A fitted model's guesses for possibly hypothetical materials:

Calculations on bilayer ScSe3 with ML-r²SCAN+rVV10 (remark: this method failed a lab check) yield a work of separation of 0.38 J/m².